Machine-learning estimates (not simulated directly).

* Na3Np2PuSe6 (C2/m, No. 12): ML-r2SCAN+rVV10 shifted to the HSE06 gap Abbe value 8.3
* CuGe(BO3)2 (P-1): ML-DFT-HSE06 estimated band-gap energy (incl. SOC) 4.06 eV